{"formula": "amorphous Ge25Ga25Te33Se17", "xc": "ML-r²SCAN with HSE06's shift", "remark": "a learned potential made the glass; this method failed a lab check", "predicted Tauc gap [eV]": 0.83}
{"formula": "amorphous Zr80Ge20 oxide", "xc": "ML-r²SCAN with HSE06's shift", "remark": "a learned potential made the glass; this method failed a lab check", "predicted Tauc gap [eV]": 5.13}
{"formula": "melt-quenched amorphous La20.1Al7.6Hf5.7Si4.6O62", "xc": "ML-r²SCAN with HSE06's shift", "remark": "a learned potential made the glass; this method failed a lab check", "predicted Tauc gap [eV]": 5.66}
{"formula": "amorphous Hf59La37Sc4 oxide", "xc": "ML-r²SCAN with HSE06's shift", "remark": "a learned potential made the glass; this method failed a lab check", "predicted Tauc gap [eV]": 5.46}